A fitted model's guesses for materials that may not exist (not first-principles results).

| Formula | Symmetry | Method | Incompressibility K [GPa] |
|---|---|---|---|
| Sc$_3$Cu$_8$Sn | R3m | ML-r2SCAN | 122 |
| Y$_3$Ni$_8$Zn | R3m | ML-r2SCAN | 137 |
| Rb$_2$CuF$_5$ | P4/mmm | ML-r2SCAN | 27 |
| GaCoSb4Te9 | No. 166 | ML-r2SCAN+rVV10 | 33 |
| SnIn$_2$Se$_3$ | P-3m1 | ML-r2SCAN+rVV10 | 49 |
| MgGa$_2$Te$_4$ | I-42m | ML-r2SCAN+rVV10 | 32 |
| Cs2La4Ag6Au | Pmm2 | ML-r2SCAN | 28 |
| DyCuPb | P6$_3$/mmc | ML-r2SCAN | 74 |
| V$_2$W$_2$Ta$_5$ | P-1 | ML-r2SCAN | 214 |
| CaCu$_6$Al$_6$ | Immm | ML-r2SCAN | 115 |
| MgIr3 | P63/mmc | ML-r2SCAN | 249 |
| ordered In$_{0.75}$Al$_{0.25}$Co | I4/mmm | ML-r2SCAN | 117 |
| Co$_3$(RhO$_3$)$_2$ | Pnnm | ML-r2SCAN+U | 188 |
| WRhAl$_2$ | P4/mmm | ML-r2SCAN | 211 |
| Sr$_2$Ru$_4$GaGe$_3$ | P-4m2 | ML-r2SCAN | 109 |
| TiN6C15 | P1 | ML-r2SCAN+U | 29 |
| Ba$_{12}$Al$_2$Zn$_2$AsN$_4$ | P2$_1$/m | ML-r2SCAN+rVV10 | 23 |
| Fe$_{12}$Cu$_3$Ir$_2$Pt$_3$ | C2/c | ML-r2SCAN | 191 |
| FeYTiO5 | No. 11 | ML-r2SCAN+U | 166 |
| Nb6Ge3Pt9W2 | C222 | ML-r2SCAN | 235 |
| CoVAsO6 | P-31c | ML-r2SCAN+U | 147 |
| SrPtSc$_2$Si | P321 | ML-r2SCAN | 67 |
| Ca4Mg3AlCu5 | C2/c | ML-r2SCAN | 46 |
| Mg$_3$Pd$_4$Sn | I4/mmm | ML-r2SCAN | 114 |
| Ti$_2$Co$_2$Ir$_2$BeSc | P-4m2 | ML-r2SCAN | 188 |
| Si(SnN2)2 | P2 | ML-r2SCAN | 150 |
| Au$_2$GaSb | P-6m2 | ML-r2SCAN | 94 |
| Ti$_2$B$_{17}$ | P6$_3$/mmc | ML-r2SCAN | 238 |
| Sr2Lu2O5 | Ima2 | ML-r2SCAN | 107 |
| Co5Zn2Al | I4/mmm | ML-r2SCAN | 168 |
| La$_2$F$_5$Zn$_8$Si$_2$ | R3m | ML-r2SCAN | 68 |
| Mn6LiSb2 | P-62m | ML-r2SCAN | 59 |